# Properties predicted by machine learning for materials that may not exist (not first-principles results)

Formula & Symmetry & Theory & Free-carrier plasma energy without interband screening [eV] \\
\hline
monoclinic FeCoSn2 & P2/m, #10 & ML-r2SCAN meta-GGA & 3.67 \\
orthorhombic Pd6CAu & Cmmm, #65 & ML-r2SCAN meta-GGA & 4.39 \\
cubic OW7 & Fm-3m, #225 & ML-r2SCAN meta-GGA & 5.30 \\
LuHfRu2 & Fm-3m & ML-r2SCAN meta-GGA & 6.01 \\
orthorhombic Eu2ZrIn5 & Cmcm, #63 & ML-r2SCAN meta-GGA & 2.37 \\
tetragonal FePd2In3 & P4/mmm, #123 & ML-r2SCAN meta-GGA & 4.91 \\
tetragonal FeNiGa2 & P4/mmm, #123 & ML-r2SCAN meta-GGA & 3.37 \\
monoclinic Zr2PdSn & P2_1/m, #11 & ML-r2SCAN meta-GGA & 3.28 \\